* Pm-3m PbTiO3(100) on I-42m Cu2CdSnTe4(001): ML-r2SCAN+rVV10 with HSE06 band edges valence offset (film less substrate) -1.47 eV
* SnF<sub>3</sub>(100) on top of Mg<sub>2</sub>Sn(111): ML-r2SCAN+rVV10 with HSE06 band edges valence offset (film less substrate) -3.66 eV
* Gd<sub>3</sub>NbO<sub>7</sub>(010) on top of cubic C(100): ML-r2SCAN+rVV10 with HSE06 band edges (remark: 4f levels left out) valence offset (film less substrate) -0.68 eV
* CaSc<sub>2</sub>O<sub>4</sub>(100) on top of Bi<sub>2</sub>Se<sub>3</sub>(0001): ML-r2SCAN+rVV10 with HSE06 band edges valence offset (film less substrate) -0.20 eV
* Zn<sub>3</sub>P<sub>2</sub>(100) on top of cubic ZnS(110): ML-r2SCAN+rVV10 with HSE06 band edges valence offset (film less substrate) 1.60 eV
* Fm-3m KCl(100) on P4/nmm BaHfN2(001): ML-r2SCAN+rVV10 with HSE06 band edges valence offset (film less substrate) -4.11 eV
* P-4m2 Si3Ge(210) [diamond structure (310)] on R-3c Al2O3(0001): ML-r2SCAN+rVV10 with HSE06 band edges valence offset (film less substrate) 3.83 eV
* Sr<sub>3</sub>P<sub>4</sub>(100) on top of HfGeO<sub>4</sub>(001): ML-r2SCAN+rVV10 with HSE06 band edges valence offset (film less substrate) 4.15 eV
* AlAs(110) on top of HfSiO<sub>4</sub>(101): ML-r2SCAN+rVV10 with HSE06 band edges valence offset (film less substrate) 3.22 eV
* NaCl(100) on top of Ca<sub>2</sub>Si(001): ML-r2SCAN+rVV10 with HSE06 band edges valence offset (film less substrate) -5.53 eV
* InSb(100) on top of AlInN<sub>2</sub>(010) [wurtzite (10-10)]: ML-r2SCAN+rVV10 with HSE06 band edges valence offset (film less substrate) 1.76 eV
* P63/mmc GaS(0001) on Fm-3m LiBr(100): ML-r2SCAN+rVV10 with HSE06 band edges valence offset (film less substrate) 1.02 eV
* F-43m BN(100) on P-3m1 SrZn2As2(10-11): ML-r2SCAN+rVV10 with HSE06 band edges valence offset (film less substrate) -2.02 eV
* P21/c Ag2SiS3(10-1) on Fm-3m ScN(100): ML-r2SCAN+rVV10 with HSE06 band edges valence offset (film less substrate) -1.13 eV
* tetragonal Cu₂ZnGeS₄(001) deposited on tetragonal SeO₂(100): ML-r2SCAN+rVV10 with HSE06 band edges valence offset (film less substrate) 3.93 eV
* OsSb<sub>2</sub>(110) on top of RuSi(110), fit 2: ML-r2SCAN+rVV10 with HSE06 band edges valence offset (film less substrate) -0.76 eV